ML estimates for known or invented materials (not simulated directly)

formula	symmetry	case	theory	remark	(0/1+) thermodynamic transition level below the conduction band edge [eV]
ordered Hg₀.₂₅Cd₀.₇₅S	P4̄3m	Zn_Cd defect	ML-DD-RSH-CAM	further charges may be stable	1.83